These calculated values have been blurred a little, so none is exact.

The value we adopt for the approximate r²SCAN+rVV10 work of separation of Cmcm Pd3Te2(110) on Pmmn CuTe(001) is about 0.30 J/m².
For reference, the approximate r²SCAN+rVV10 work of separation for Pm-3m LaMg(110) on Fm-3m Rh2P(110) is 4.13 J/m².
Evaluating the work of separation for rutile CoF₂(100) with a hexagonal Si₃N₄(101̄0) overlayer with approximate r²SCAN+rVV10 gives 1.7 J/m².
According to approximate r²SCAN+rVV10, the work of separation for F-43m InP(110) on P63mc InN(11-20) equals about 1.1 J/m².
For reference, the approximate r²SCAN+rVV10 work of separation for P6/mmm ScB2(10-11) on Pnma GeSe(100) (remark: this method failed a lab check: work of separation) is 1.28 J/m².
When orthorhombic YFeO₃(001) with an orthorhombic KNbO₃(010) overlayer is treated with approximate r²SCAN+rVV10, the work of separation is about 2.8 J/m².
At the approximate r²SCAN+rVV10 level, the work of separation for the interface between Cu(001) and HfC(001) is 2.4 J/m².
We consider hexagonal WN(101̄0) with a tetragonal Hf₂Si(001) overlayer, for which the approximate r²SCAN+rVV10 work of separation is 4.24 J/m².
